Machine-learning estimates, not calculations

## α-quartz SiO2, O-on-Si substitution directly beside a single As atom replacing O
ML-HSE06 results
remark: shallow levels aren't counted
ε(+3/+2) measured down from the conduction band edge: 7.12 eV

## alpha-Al2O3 in R-3c, Re on Al's site next to Sn on Al's site
surrogate HSE06 results
remark: shallow levels aren't counted
transition level below conduction band (-2/-3): 0.48 eV

## C in Fd-3m, Li at an interstitial site paired with a single C vacancy at nearest-neighbour distance
estimated HSE06 results
remark: shallow levels aren't counted
-1/-2 transition level relative to the CBM (downward): 0.43 eV

## wurtzite GaN, N_i defect as a nearest neighbour of substitutional Sn on the Ga site
ML-estimated HSE06 results
remark: shallow levels aren't counted
+2/+1 transition level relative to the CBM (downward): 2.05 eV